# Estimates from a network trained on simulations for materials that may not exist

Compound, Symmetry, System, Functional, Remark, Estimated surface electronic gap [eV]
Eu2SiO5 (12-1), P2_1/c, -, ML-DFT-r2SCAN, -, 0.33
La2ScN3 (01-11), P-3m1, -, ML-DFT-r2SCAN, -, 0.37
LaAsSe3S (01-1), P-1, -, ML-r²SCAN+rVV10, -, 1.14
TeSeCl6F6, P42/mnm, (110) surface, ML-DFT-r2SCAN, -, 2.27
Mg2VN3 (111), C2/c, -, ML-DFT-r2SCAN, -, 0.66
NaLi3RaB6O12, R-3, (01-12) surface, ML-DFT-r2SCAN, -, 4.24
Ge3HClO4 (-113), P-1, -, ML-r²SCAN+U+rVV10, -, 3.63
NdAlCO (10-10), P6_3mc, -, ML-DFT-r2SCAN, 4f levels left out, 1.33
Sb2S5, C2/c, (110) surface, ML-DFT-r2SCAN, -, 1.30
Te9SeS2O24 (010), Pna2_1, -, ML-r²SCAN+rVV10, -, 3.08
sillenite-type Bi12GeO20 (301), -, -, ML-DFT-r2SCAN, -, 2.90
BaLu2NiO5 (100), Immm, -, ML-r²SCAN+U, -, 2.47
aluminium nitride (10-10), P6_3mc, -, ML-DFT-r2SCAN, -, 2.56
Ba4Zn(CN2)4F2 (11-1), P2_1/c, -, ML-DFT-r2SCAN, -, 3.74
BaSrYSbO6 (110), F-43m, -, ML-DFT-r2SCAN, -, 2.83
Mg2InNbO6 (10-1), P2_1/c, -, ML-DFT-r2SCAN, -, 3.10
RhAsS (100), I-4, -, ML-DFT-r2SCAN, -, 0.23
CaAgAs (101), Pnma, -, ML-DFT-r2SCAN, -, 0.12
MgWO3 (001), P2_1/c, -, ML-r²SCAN+U, -, 1.13
Ac4N2Se2S (001), C2/m, -, ML-DFT-r2SCAN, -, 1.25
BiGaO3 (010), Pna2_1, -, ML-DFT-r2SCAN, -, 3.23
CaAs2O6 (100), C2/m, -, ML-DFT-r2SCAN, -, 3.96
LaWO4, P2/c, (11-1) surface, ML-r²SCAN+U, -, 1.33
LaMg2Bi2 (10-11), P-3m1, -, ML-r²SCAN+rVV10, -, 0.44